Take the ML-estimated thermal conductivity of ZnSb2 to be 11 W/m·K. Take the ML-estimated thermal conductivity of Sr3B2P4 to be 2.5 W/m·K.